(100)-oriented ZnMg2Te3 surface (space group Cmc2_1, No. 36); ML-r²SCAN; surface energy γ 0.29 J m-2
TiYSr3Ge11 (space group R-3m, No. 166); ML-r²SCAN; estimated band gap E_g 0.00 eV
V2CoLiO7 (space group Cmc2_1, No. 36); ML-r2SCAN+U; effective mass of holes 7.6 m0
Al0.75Ga0.25Sb/InAs0.625P0.375 heterojunction, coherently strained to (110)-oriented InP; ML-HSE06+SOC (remark: this method failed a lab check); valence-band offset (Al0.75Ga0.25Sb minus InAs0.625P0.375) 0.63 eV
Ta(110) on LiCl(110) (rock salt structure); ML-r2SCAN+rVV10 (remark: this method failed a lab check); work of separation W_sep 0.73 J m-2
Re2ThK2N6 (space group C2/m, No. 12); ML-HSE06; estimated band gap E_g 2.66 eV
TiSb2(110) (I4/mcm)/AgAlO2(10-10) (P6_3/mmc); ML-r2SCAN+rVV10 (remark: this method failed a lab check); work of separation W_sep 1.45 J m-2
Zn2TaRb2GeSe3O16 (space group P2_12_12_1, No. 19); ML-r²SCAN; CBM effective mass 2.60 m0
Sc7TaB16 (space group P6/mmm); ML-r²SCAN; estimated band gap E_g 0.00 eV
(110)-oriented Ni9Se8 surface (space group Fm-3m, No. 225); ML-r²SCAN; work function φ 5.09 eV
Co5Mn2Ca (space group P6_3/mmc, No. 194); ML-r²SCAN; ω_p 3.75 eV
(0001)-oriented YLu2C surface (space group R-3m, No. 166); ML-r²SCAN; work function φ 3.65 eV
Co2La6N (space group C2/m, No. 12); ML-HSE06; estimated band gap E_g 0.00 eV
Tb2Zr6Al5Si12 (space group Cmcm), (010) surface; an ML model of the study of adsorption in HSE06+D4 (starting from r2SCAN's structures); ΔE_ads(HCOO) at the HSE06-D4 level -2.66 eV
NaMgF3(010) (Pnma)/HfO2(101) (I4_1/amd) junction; ML-r2SCAN+rVV10 with HSE06 band edges; valence-band offset (NaMgF3 minus HfO2) -2.35 eV
Rb3BP2 (space group C2/c, No. 15); ML-r²SCAN; high-frequency dielectric constant ε_∞ (r2SCAN) 3.99